Surrogate-model predictions

Task: estimate the ML-predicted r²SCAN+rVV10 result for a HfTe₅(010)/TaB₂(0001) junction.
Answer: work of separation W_sep 1.5 J/m²